{"compound": "Co1 Cu1 F6 Sr1", "space_group": "C2, no. 5", "method": "ML-r²SCAN+U and HSE06", "static relative permittivity": 7}
{"compound": "ordered BeSe0.5S0.5(10-12) surface", "space_group": "P63/mmc, no. 194", "system": "from the bulk band edges", "method": "ML-r²SCAN+rVV10", "ionization potential [eV]": 6.1}
{"compound": "Cl6 Ir1 Na1 Rb2", "space_group": "P-3m1, no. 164", "method": "ML-r²SCAN+rVV10", "estimated band gap E_g [eV]": 2.3}
{"compound": "Bi14 La7 Li21 P8 Sr5(01-12) surface", "space_group": "P-3m1, no. 164", "system": "from the bulk band edges", "method": "ML-HSE06", "ionization potential [eV]": 3.8}